## a-Al$_{0.91}$Y$_{0.09}$O$_{0.75}$N$_{0.5}$
ML-hybrid DFT (HSE06) results
remark: a learned potential made the glass
predicted gap with tail states: 3.82 eV

## Ba$_5$Au$_4$In in P4/mmm, #123
ML-DFT (r2SCAN) results
ħω_p: 4.10 eV

## Zn$_2$Si$_2$SbP$_3$ in C2, #5
ML-HSEsol results
remark: without LO-TO splitting
maximum zone-center phonon frequency (no LO-TO splitting): 487 cm-1

## In$_{0.4375}$Ga$_{0.5625}$As$_{0.9375}$P$_{0.0625}$/CdS$_{1-x}$Te$_x$ (x = 0.3125) interface, pseudomorphic on GaSb(001)
ML-HSE06+SOC results
remark: this method failed a lab check
VBM of In$_{0.4375}$Ga$_{0.5625}$As$_{0.9375}$P$_{0.0625}$ relative to CdS$_{0.6875}$Te$_{0.3125}$: 0.68 eV

## Sr$_3$VSb$_3$ in Cmme, #67
ML-DFT (r2SCAN) results
predicted band gap: 0.08 eV

## amorphous SiO$_2$/HfO$_2$ with a mixed-oxide dipole layer (50% Mg, 50% W)
ML-DFT (r2SCAN) results
remark: a learned potential made the glass; this method failed a lab check; the HfO2 is largely crystalline
Vth change: -0.200 V

## Hf$_4$PdC$_3$ in R$\bar{3}$m, #166
ML-DFT (r2SCAN) results
ρ(300 K): 36.7 micro-ohm cm

## ScZr$_2$RhAu$_2$Al$_3$ in Amm2, #38
ML-DFT (r2SCAN) results
formation energy per atom: -0.85 eV/atom

## a-La$_2$O$_3$-Al$_2$O$_3$-SiO$_2$ (29.1 mol% SiO$_2$ and 28.2 mol% Al$_2$O$_3$, balance La$_2$O$_3$)
ML-DFT (r2SCAN) results
remark: a learned potential made the glass
energy of formation (E$_{form}$): -3.42 eV/atom

## YZn/BP(001) interface
ML-r²SCAN with HSE06 band edges results
remark: this method failed a lab check
Schottky barrier Φ$_n$: 0.81 eV

## tetragonal TiAl$_3$(001) grown on orthorhombic AuSn$_4$(110)
ML-r²SCAN+rVV10 results
remark: this method failed a lab check
interfacial work of separation: 2.22 J m⁻²

## ML PtS$_2$ contacted by TaC(100)
ML-r²SCAN+rVV10 with HSE06 band edges results
remark: this method failed a lab check
Schottky barrier Φ$_n$: 0.75 eV

## Ba$_2$Sr$_4$Sc$_5$AgO$_{14}$ in Ccc2, #37
ML-r²SCAN and r²SCAN+rVV10 results
electronic contribution to the dielectric constant: 4.14

## ML MoSi$_2$N$_4$ contacted by RuO$_2$(110)
ML-r²SCAN+rVV10 with HSE06 band edges results
remark: this method failed a lab check
Schottky barrier Φ$_n$: 1.49 eV

## cubic NaBr(100)/triclinic HfZrO$_4$(110) [baddeleyite (110)] heterostructure
ML-r²SCAN+rVV10 with HSE06 band edges results
VBM of NaBr relative to HfZrO$_4$: 0.03 eV

## HfTa$_4$B$_6$(101) in Cmmm, #65
ML-DFT (r2SCAN) results
electron work function: 4.31 eV